These notes report only estimates from a machine-learned model of what the named methods would give, not calculations or measurements. Some random noise has been added.

This section concerns the Cd_Ge–Sc_Ge complex in zincblende Si₀.₅Ge₀.₅ (an ordered alloy), whose binding energy (positive if they attract) (between neutral defects) in estimated HSE06 hybrid DFT is 0.76 eV.
For W(110) deposited over 4.9e14 atoms/cm² of carbon on B-terminated Mo₂B(001) (remark: this method has passed no lab check, and failed one on pairs that react), estimated r2SCAN+rVV10 gives the separation energy per unit area (after relaxation, impurity kept on the side that minimizes the energy) as 5.0 J/m^2.
The estimated HSE06 hybrid DFT value of the binding energy (positive if they attract) (between neutral defects) for the Au-La pair (Au_{i}–La_{Ge}) in zinc-blende Si0.5Ge0.5 (F-43m, ordered alloy) is 2.0 eV.
Estimated HSE06 hybrid DFT puts the binding energy for neutral pair from neutral constituents (positive = bound) for Re on Si's site next to Sn on Si's site in diamond cubic Si (Fd-3m) at 0.17 eV.
For a system consisting of a single bromine atom replacing Se in the first coordination shell of the Zr_W substitutional defect in ML WSe₂, the estimated HSE06 hybrid DFT neutral binding energy (referenced to the two isolated neutral defects, positive if pairing is favoured) is 2.47 eV.
We consider tin at a site normally held by Si in the interfacial region of HfGe₂/Si(001) (remark: an idealized interface), for which the estimated r2SCAN meta-GGA bulk-to-interface transfer energy (dopant energy at the best interface site minus that in the semiconductor) is -0.3 eV.
The estimated r2SCAN meta-GGA functional places the interface segregation energy (referenced to the dopant inside the semiconductor, negative if the best interface site attracts it) for arsenic occupying one Ge site where NiGa meets Ge(001) (remark: an idealized interface) at -1.13 eV.
Estimated stepwise interstitial binding energy for germanium containing an extra titanium atom between lattice sites attached to a complex of one vacancy and one Be on adjoining lattice sites (remark: all defects neutral) (estimated HSE06 hybrid DFT): 3.19 eV.
Next is a Ta–Ag defect pair (Ta_Si–Ag_Si) in zinc-blende Si₀.₅Ge₀.₅ (compositionally ordered alloy), where estimated HSE06 hybrid DFT puts the E_b (neutral pair from neutral constituents, energy cost of separating the pair) at 1.0 eV.
Evaluating the E_b for neutral pair from neutral constituents (isolated defects minus complex) for Hf in an interstitial position complexed with La incorporated on the In sublattice (Hf_{i}–La_{In}) in monoclinic InGaZnO4 (P2/m, ordered alloy structure) with estimated HSE06 hybrid DFT gives 0.5 eV.
Within the estimated HSE06 hybrid DFT approximation, the attachment energy (one extra neutral interstitial joining a neutral cluster, positive if bound) for chromium at an interstitial site added to the GaV cluster in diamond-cubic Ge (Fd-3m) takes the value about 3.29 eV.
If you need the binding energy (positive if they attract) (between neutral defects) for Ag on Ge's site next to interstitial Li in zinc-blende SiGe (F-43m, an ordered alloy), estimated HSE06 hybrid DFT gives 1.50 eV.
[estimated r2SCAN meta-GGA] The relaxed work of separation (cost per unit area of detaching the film, with the impurity on the more favourable face) for Rh(111) in contact with tetragonal zirconia-structured HfO₂(001) across an interface containing nitrogen at 2.6 atoms per nm² (remark: not checked against measurements) is 0.9 J/m^2.
